Machine-learning estimates, not calculations

{"formula": "monoclinic ZrO2", "case": "Ag-Cu pair (Ag_Zr–Cu_i)", "xc": "surrogate HSE06", "remark": "shallow levels aren't counted", "ε(1−/2−) − E_v [eV]": 3.19}
{"formula": "ZrHfO4", "sg": "#7", "case": "Al-Si pair (Al_Zr–Si_Zr), an ordered alloy", "xc": "ML-estimated HSE06", "remark": "shallow levels aren't counted", "ε(2+/1+) − E_v [eV]": 0.57}